Estimates from a network trained on simulations for possibly hypothetical materials (not calculations)

formula; functional; remark; result
tetragonal TiAl3(101) on top of cubic Mo(110); ML-r2SCAN+rVV10; this method failed a lab check; work of separation W_sep 4.36 J/m^2
BaO(110) (rock salt structure) with a TiN(001) overlayer; ML-r2SCAN+rVV10 with HSE06 band edges; -; n-type SBH -0.05 eV